Values estimated by a neural network for known or invented materials (not first-principles results)

crystal	space group	case	theory	remark	(1+/0) charge transition level above the VBM [eV]
CdSnSbP	Cc, no. 9	neodymium at the tin position	ML-HSE06	further charges may be stable; 4f levels left out	0.09